These calculated values have been blurred a little, so none is exact

wurtzite GaN (P63mc), Al substituting for Ga adjacent to a single Ga interstitial
functional: approximate HSE06
remark: Al_Ga–Ga_i(+3) has rearranged away from the named sites; the host may rearrange around Al_Ga–Ga_i(+1)
ε(+3/+1) − E_V: 2.26 eV

ferroelectric orthorhombic HfO2, one Mg atom in place of a host Hf atom directly beside one N atom in place of a host O atom
functional: approximate HSE06
+3/+2 level relative to the VBM: 0.81 eV

monoclinic ZrO2, Al on Zr's site next to Ge on Zr's site
functional: approximate HSE06
transition level above valence band (0/-1): 0.69 eV

α-quartz SiO2, S on the O site paired with substitutional Zr on the Si sublattice
functional: approximate HSE06
remark: S_O–Zr_Si(+3) may not be converged; the host may rearrange around S_O–Zr_Si(+2)
ε(+3/+2) above the valence band maximum: 0.27 eV